Neural-network predictions for real and hypothetical materials (not simulated directly)

| Formula | Space group | Method | Visible light transmittance of a 10 nm film [%] |
|---|---|---|---|
| Sn2In2Zr | I4/mmm | ML-r2SCAN | 13 |